# Values estimated by a neural network for real and hypothetical materials (not first-principles results)

ML-r2SCAN meta-GGA predicts that trigonal CaIr2GaV (P3m1) has a ΔHf of -0.55 eV per atom.
ML-r2SCAN+D3 gives amorphous Sb33Te9Se58 (at.%) (remark: a learned potential made the glass) a predicted Eg (without band tails) of 1.10 eV.
ML-r2SCAN meta-GGA gives paired Zr-on-Cu and Cu-on-Zr antisites in triclinic Zr11Fe2Cu2 (P-1) (charge: 0) a defect formation energy E_form of a closely spaced antisite pair of 1.11 eV.
ML-r2SCAN meta-GGA gives a (010)-oriented surface of monoclinic Ba15CdO4F24 (Cm) a surface formation energy of 0.44 J/m2.
ML-r2SCAN meta-GGA gives a (001)-oriented surface of tetragonal InRh2Ir2Fe (P4mm) a r²SCAN ΔE_ads(Cl) of -1.29 eV.
ML-HSE06 hybrid DFT predicts that the (010) surface of CsCdAuTe2 (Cmme) (from the bulk band edges) has an E_vac − E_VBM of 3.44 eV.
ML-r2SCAN meta-GGA predicts that rhombohedral Sr7CaPt2S12 (R32) has an ε(0) of 12.9.
ML-r2SCAN+rVV10 predicts that amorphous Zr53Mo47 (at.%, density 2.618 g/cm³) (remark: a learned potential made the glass) has a formation energy per atom of 0.27 eV per atom.
ML-HSE06 hybrid DFT gives an interstitial H atom in monoclinic Cs2Li2PuO4 (C2/m) (remark: further charges may be stable) an acceptor level (0/-) above Ev of 2.98 eV.
ML-r2SCAN+rVV10 gives a (100)-oriented surface of monoclinic RuSI (C2/m) an E_vac − E_VBM of 5.09 eV.
ML-r2SCAN and HSE06 gives LiBaLaTeO6 (F-43m) an ε(0) of 23.8.
ML-r2SCAN meta-GGA predicts that indium dissolved at low concentration in cubic Cr (Im-3m) has a ΔH_sol (elemental solute reference) of 1.23 eV.
ML-r2SCAN+rVV10 with HSE06 band edges gives CuAl2 (110) (I4/mcm) deposited on Si3N4 (10-10) (P6_3/m) (remark: this method failed a lab check) a ΦBn of 3.44 eV.
ML-r2SCAN+rVV10 predicts that CoSi2 (111)/1L-PdSe2 has an unrelaxed work of adhesion of 2.07 J/m2.
ML-r2SCAN+rVV10 gives monoclinic La6GeP3S2 (C2/m) a plasma frequency of 3.07 eV.
ML-r2SCAN+rVV10 predicts that the interface between Pt (001) and HfN (110) (remark: this method failed a lab check) has a reversible work per unit area to separate the interface into two free surfaces of 4.72 J/m2.